A fitted model's guesses for real and hypothetical materials (not first-principles results):

We ran ML-r2SCAN+rVV10 on Ge₂As₃Te₆Se₈₉ glass (remark: a learned potential made the glass) and found that its formation energy is 0.08 eV/atom.

When glassy Fe₆₁Ti₇B₃₂ is calculated with ML-r2SCAN (remark: a learned potential made the glass), the formation energy is -0.08 eV/atom.

When Ca₂₈Al₂₂Si₅₀ glass is calculated with ML-r2SCAN (remark: a learned potential made the glass), the formation energy is -0.20 eV/atom.

When Si₁₆As₄Se₈₀ glass is calculated with ML-r2SCAN+rVV10 (remark: a learned potential made the glass), the formation energy is -0.16 eV/atom.

We ran ML-r2SCAN+rVV10 on amorphous Al59Zr41 oxynitride with 49% N (remark: a learned potential made the glass) and found that its formation energy is -2.40 eV/atom.

When Ag₂₅As₈P₁₈Te₄₉ glass is calculated with ML-r2SCAN+rVV10 (remark: a learned potential made the glass), the formation energy is 0.10 eV/atom.

We ran ML-r2SCAN+rVV10 on Hf₀.₄₉Zn₀.₃₂Zr₀.₁₉O₁.₂₂₂N₀.₃₀₅ glass (remark: a learned potential made the glass) and found that its formation energy is -2.80 eV/atom.

When amorphous H44C30Y26 at 2.298 g/cm³ is calculated with ML-r2SCAN+rVV10 (remark: a learned potential made the glass), the formation energy is -0.45 eV/atom.

When 27.2Y₂O₃·36.7ZrO₂·27.2HfO₂·8.8Sc₂O₃ glass is calculated with ML-r2SCAN+rVV10 (remark: a learned potential made the glass), the formation energy is -3.77 eV/atom.

We ran ML-r2SCAN+rVV10 on 80.6ZnO·12.2WO₃·5.1GeO₂·2In₂O₃ glass (remark: a learned potential made the glass) and found that its formation energy is -1.73 eV/atom.

We ran ML-r2SCAN on glassy Mg₆₂W₂₇Si₁₁ (remark: a learned potential made the glass) and found that its formation energy is 0.24 eV/atom.

When Al₀.₇₁B₀.₂₉O₁.₀₉₁N₀.₂₇₃ glass is calculated with ML-r2SCAN+rVV10 (remark: a learned potential made the glass), the formation energy is -2.62 eV/atom.

We ran ML-r2SCAN+rVV10 on 56HfO₂·44BaO glass (remark: a learned potential made the glass) and found that its formation energy is -3.53 eV/atom.

When 42.9Ta₂O₅·41.4PbO·15.7SiO₂ glass is calculated with ML-r2SCAN+rVV10 (remark: a learned potential made the glass), the formation energy is -2.72 eV/atom.

We ran ML-r2SCAN+rVV10 on 44.6SiO₂·30.4HfO₂·8.7La₂O₃·16.3MgO glass (remark: a learned potential made the glass) and found that its formation energy is -3.34 eV/atom.

We ran ML-r2SCAN+rVV10 on Ag₄₀Se₆₀ glass (remark: a learned potential made the glass) and found that its formation energy is 0.00 eV/atom.

When glassy Ni₅₀Mo₂₇Al₂₃ is calculated with ML-r2SCAN (remark: a learned potential made the glass), the formation energy is -0.12 eV/atom.

We ran ML-r2SCAN+rVV10 on 70SrO·26ZrO₂·4SiO₂ glass (remark: a learned potential made the glass) and found that its formation energy is -3.28 eV/atom.

We ran ML-r2SCAN+rVV10 on amorphous Si34.1B3.1Al2O30.4N30.4 (remark: a learned potential made the glass) and found that its formation energy is -1.89 eV/atom.

We ran ML-r2SCAN+rVV10 on 49SiO₂·41TiO₂·10GeO₂ glass (remark: a learned potential made the glass) and found that its formation energy is -2.95 eV/atom.

When Si₅Te₄₆Se₄₉ glass is calculated with ML-r2SCAN+rVV10 (remark: a learned potential made the glass), the formation energy is 0.05 eV/atom.

When amorphous Cu42Nb31Zr19Fe8 oxide is calculated with ML-r2SCAN+rVV10 (remark: a learned potential made the glass), the formation energy is -2.49 eV/atom.

We ran ML-r2SCAN+rVV10 on Ge₆Te₈Se₈₆ glass (remark: a learned potential made the glass) and found that its formation energy is 0.05 eV/atom.

When amorphous H72B23O5 at 2.451 g/cm³ is calculated with ML-r2SCAN+rVV10 (remark: a learned potential made the glass), the formation energy is -0.30 eV/atom.

We ran ML-r2SCAN+rVV10 on Ti₀.₇₃Zr₀.₂₇O₀.₃₃₂N₁.₁₁₂ glass (remark: a learned potential made the glass) and found that its formation energy is -2.07 eV/atom.

When Si₃₇As₂₉Se₃₄ glass is calculated with ML-r2SCAN+rVV10 (remark: a learned potential made the glass), the formation energy is -0.13 eV/atom.

We ran ML-r2SCAN+rVV10 on Ag₃Ge₄₀Te₅₇ glass (remark: a learned potential made the glass) and found that its formation energy is 0.07 eV/atom.

When Ge₁₀Te₆₇Se₂₃ glass is calculated with ML-r2SCAN+rVV10 (remark: a learned potential made the glass), the formation energy is 0.05 eV/atom.

When Si₃₂C₆₈ glass (ρ = 2.176 g/cm³) is calculated with ML-r2SCAN+rVV10 (remark: a learned potential made the glass), the formation energy is 0.55 eV/atom.

When amorphous Se63Si10Te27 is calculated with ML-r2SCAN+rVV10 (remark: a learned potential made the glass), the formation energy is -0.06 eV/atom.

We ran ML-r2SCAN on amorphous Ni85B11Ga4 (remark: a learned potential made the glass) and found that its formation energy is 0.01 eV/atom.

When In₁₉Te₁₅Se₆₀S₆ glass is calculated with ML-r2SCAN+rVV10 (remark: a learned potential made the glass), the formation energy is -0.22 eV/atom.